Surrogate-model predictions

Compound; Space group; System; Functional; Result
HfO2; Pca21; Y on Hf's site next to interstitial Ni; ML-HSE06; binding energy evaluated at mid-gap 0.35 eV
monoclinic ZrO2; -; nearest-neighbor pair of an extra, interstitial Li atom and a Li atom occupying a Zr site; ML-HSE06; charge-conserving binding energy for Li_Zr(0) + Li_i(+1) → Li_Zr–Li_i(+1) 0.87 eV
HfSiO4; I41/amd; Y replacing a Hf atom paired with a Cl interstitial; surrogate HSE06; binding energy associated with Y_Hf(-1) + Cl_i(+2) → Y_Hf–Cl_i(+1) 1.21 eV
zinc-blende GaAs; -; Fe substituting for Ga in the first coordination shell of Ta at a site normally held by Ga; estimated HSE06; fixed-charge binding energy for Fe_Ga(-1) + Ta_Ga(0) → Fe_Ga–Ta_Ga(-1) 0.15 eV
wurtzite ZnO; -; F substituting for O directly beside interstitial Cr; surrogate HSE06; binding energy (positive if they attract) (between neutral defects) 0.1 eV
β-Ga2O3; C2/m; As replacing an O atom next to a Zn_Ga substitution; ML-estimated HSE06; fixed-charge binding energy for As_O(-1) + Zn_Ga(-1) → As_O–Zn_Ga(-2) -0.39 eV
hexagonal BN; -; one Ti atom in place of a host B atom next to O occupying one N site; surrogate HSE06; pair binding energy (O_N(+1) + Ti_B(+1) → O_N–Ti_B(+2)) -0.59 eV
low quartz (SiO2); -; substitutional Ba on the Si site immediately neighbouring the S_O substitutional defect; ML-estimated HSE06; binding energy in the neutral charge state 3.59 eV